Machine-learning estimates, not calculations

When N interstitial migration in tetragonal OSn (3- charge state) is calculated with ML-r2SCAN, the migration barrier is 1.22 eV.

When B interstitial migration in α-quartz O2Si (1+ charge state) is calculated with ML-r2SCAN, the migration barrier is 1.69 eV.

We ran ML-estimated r2SCAN on N interstitial migration in cuprite Cu2O (1- charge state) and found that its migration barrier is 1.03 eV.

When the O–vacancy pair moving on the P sublattice in GaP (neutral charge state) is calculated with ML-estimated r2SCAN, the migration barrier is 2.64 eV.